According to an ML model of a learned potential, glassy Y$_{0.68}$Si$_{0.26}$Ti$_{0.06}$O$_{1.66}$ has a mass density ρ$_m$ of 4.46 g cm⁻³.